Machine-learning estimates, not calculations

crystal	system	functional	remark	result
cubic BN	nearest-neighbor pair of a K_i interstitial and a Si_N substitution	surrogate HSE06	shallow levels aren't counted	+1/0 level, VBM-referenced 1.61 eV
wurtzite AlN	P atom occupying an Al site paired with Si substituting for Al	ML-HSE06	shallow levels aren't counted	+1/-1 charge-state transition energy above the VBM 4.46 eV
ZB GaAs	Nb replacing a Ga atom next to interstitial Li	estimated HSE06	shallow levels aren't counted	(+3/+2) level measured from the valence band maximum 0.11 eV
monoclinic HfO2	interstitial H atom in the first coordination shell of Co at an interstitial site	ML-HSE06	shallow levels aren't counted	position of the 0/-1 level above the VBM 4.49 eV
β-Si3N4	single Li atom replacing Si next to the Sn_Si substitutional defect	ML-predicted HSE06	shallow levels aren't counted	-2/-3 charge-state transition energy above the VBM 2.6 eV
β-Ga2O3	Na interstitial paired with substitutional C on the O site at nearest-neighbour distance	ML-HSE06	shallow levels aren't counted	position of the +1/-1 level above the VBM 3.32 eV
wurtzite GaN	single Y atom replacing Ga immediately neighbouring the V_Ga defect	ML-estimated HSE06	shallow levels aren't counted	transition level above valence band (-1/-2) 1.8 eV
low quartz (SiO2)	nearest-neighbour pair of Ca on the Si sublattice and Ge at a site normally held by Si	estimated HSE06	shallow levels aren't counted	transition level above valence band (+1/0) 1.19 eV
α-Al2O3	Sn on Al's site next to a vacancy of O	ML-HSE06	shallow levels aren't counted	ε(+3/+1) − E_V 2.32 eV